Estimates for ideal, clean interfaces

O-terminated delafossite-type PdCoO$_{2}$(0001)/CoAl(110) interface | estimated r²SCAN+rVV10 (remark: this method has passed no lab check, and failed one on pairs that react) | interfacial work of separation 3.84 J/m^2
Cmcm BaZnOS(010) grown on I-42d MgSiAs$_{2}$(001) | estimated r²SCAN+rVV10 | interfacial work of separation 0.77 J/m^2